Estimates, from a fitted model

Columns: ML-estimated bulk modulus K [GPa]; ML-estimated Debye temperature [K]; ML-estimated shear modulus [GPa]; ML-estimated thermal conductivity λ [W/(m K)]
vanadium silver oxide (V18Ag2O39): 114 470 42.9 2.6
cerium(IV) germanate: 171 438 64 8.0
S6PtH8: 15.4 226 8.6 2.5
Ir0.81Rh0.19: 332 418 208 130
holmium zirconium oxide (Ho2Zr2O7): 169 516 92 1.9
FeAsO3: 71 378 33.6 3.8
cerium gallium ruthenium boride (CeGa2Ru2B): 143 345 74 14
cubic SrCl2O6 (Pa-3): 28.8 269 12.4 1.7
lanthanum gold bromide (La3AuBr3): 38.8 166 15.8 2.0
zirconium cobalt oxide (Zr0.5Co0.5O3): 46.5 356 27.2 4.4
TiAgSi2O6: 119 517 56 2.3
Li3Ce6Mo4H3C11: 106 365 56 3.5
Eu0.912Ca0.038Fe4Sb12: 87 283 53 1.8
manganese copper selenide (MnCu4Se5): 62 221 19.1 6.2
orthorhombic scandium silver selenide (Sc6AgSe2) (Pnma): 77 301 35.5 3.7
rhombohedral lanthanum aluminum oxide (La0.7Al1.3O3) (R-3c): 158 572 81 6.5